Task: estimate the ML-r²SCAN+U result for Ac2ZnVO6 (space group R-3).
Answer: m_h* 8.3 mₑ

Q: What does an ML model of a dielectric-dependent hybrid + spin-orbit coupling give for Sr0.5Pb0.5Sn0.75Ti0.25O3/K0.5Ag0.5TaO3 on Sr0.5Pb0.5Sn0.75Ti0.25O3(001) (remark: this method failed a lab check)?
A: The VBO (Sr0.5Pb0.5Sn0.75Ti0.25O3 relative to K0.5Ag0.5TaO3) is 0.44 eV.